1. rhombohedral Ca2RhSi in R3m: ML-r2SCAN+rVV10 minimum unscreened plasma energy over polarizations 2.76 eV
2. BaNi2Ge2 in I4/mmm: ML-r2SCAN Im ε_inter at ħω = 1.25 eV 15.0
3. orthorhombic Ce6SnZn2 in Amm2: ML-r2SCAN+rVV10 elastic stiffness C11 74 GPa
4. orthorhombic Th2Pt3Si in Pmm2: ML-r2SCAN ħω_p,min 3.01 eV
5. orthorhombic Ca2Ir3Ge5 in Ibam: ML-r2SCAN ratio of absorption cross-section to particle volume for a small sphere suspended in water at wavelengths of 400 to 700 nm 15.3 μm²/μm³
6. monoclinic HoGa2 (holmium digallide) in C2/m: ML-r2SCAN Im ε_inter at ħω = 3 eV 18.7
7. tetragonal AlNbO4 (aluminum niobate) in I41/a, aluminum-site vacancy (V_Al), at the defect's most favorable μ limit: ML-r2SCAN with HSE06 band edges (remark: further charges may be stable) charge-state +2 formation energy (EF at the VB maximum) 2.57 eV
8. triclinic Sr10Ti5WTe4O30 in P-1: ML-r2SCAN+U shifted to the HSE06 gap long-wavelength limit of the optical refractive index n∞ 2.26
9. clinopyroxene SrMnGe2O6: ML-HSE06 maximum local magnetic moment 4.3 μB
10. RhSn on GaAs(001): ML-r2SCAN with HSE06 band edges (remark: this method failed a lab check) Schottky barrier height for holes 0.50 eV
11. hexagonal CaAgIn in P-62m: ML-r2SCAN+rVV10 magnetization M 0.000 μ_B/atom
12. monoclinic Sr2Pd2Au in C2/c: ML-r2SCAN ε1 at 633 nm -1.4